Machine-learning estimates, not calculations

- Fd-3m LaRu2(100) on F-43m ScNiBi(100): estimated r2SCAN+rVV10 (remark: this method failed a lab check: work of separation) interfacial work of separation 2.5 J m⁻²
- ThN(111)/tetragonal YSi$_2$(103) junction: estimated r2SCAN+rVV10 interfacial work of separation 2.4 J m⁻²
- MnPd(110)/Ta$_2$Ni(101) junction: estimated r2SCAN+rVV10 interfacial work of separation 4 J m⁻²
- ScAl$_3$(100)/FeAs$_2$(101) junction: estimated r2SCAN+rVV10 (remark: this method failed a lab check: work of separation) interfacial work of separation 2.8 J m⁻²
- Pt-terminated PtCoO$_2$(0001) with a Sr(001) overlayer: estimated r2SCAN+rVV10 (remark: this method has passed no lab check, and failed one on pairs that react) interfacial work of separation 3.3 J m⁻²
- YCu$_5$(10-10)/Mo$_3$Si(100) junction: estimated r2SCAN+rVV10 interfacial work of separation 3.5 J m⁻²
- ZrGeTe$_4$(010)/ZnO(10-10) junction: estimated r2SCAN+rVV10 interfacial work of separation 0.3 J m⁻²
- Ti$_2$C(111)/BaHCl(001) junction: estimated r2SCAN+rVV10 (remark: this method failed a lab check: work of separation) interfacial work of separation 1 J m⁻²
- Ni$_3$Sn$_4$(100)/YNi$_2$(100) junction: estimated r2SCAN+rVV10 interfacial work of separation 3.1 J m⁻²
- Ce(111) on V2C(111) (ζ-Fe2N structure): estimated r2SCAN+rVV10 (remark: this method has passed no lab check, and failed one on pairs that react) interfacial work of separation 3.3 J m⁻²
- P6/mmm HfB2(11-20) on P63/mcm Nb5N6(10-10): estimated r2SCAN+rVV10 interfacial work of separation 4.1 J m⁻²
- P63/mmc Os(10-11) on I4/mcm W5Si3(100): estimated r2SCAN+rVV10 interfacial work of separation 4 J m⁻²